Properties predicted by machine learning for known or invented materials (not calculations).

We ran ML-DFT-r2SCAN on cubic double perovskite Ba2GdRuO6 and found that its dE_g/dP is -12 meV/GPa.